ML-r2SCAN gives Li2MgHf3O8 in P213 a cohesive energy of the solid of 6.65 eV per atom.
ML-r2SCAN predicts that K₂Y₂HfSn₃O₁₁ in Pna2₁ has a cohesive energy of the solid of 5.69 eV per atom.
ML-r2SCAN predicts that Cs₂GeS₄ in Pnma has a cohesive energy of the solid of 3.42 eV per atom.
ML-r2SCAN gives Sr₂Mg in Pnma a cohesive energy of the solid of 1.77 eV per atom.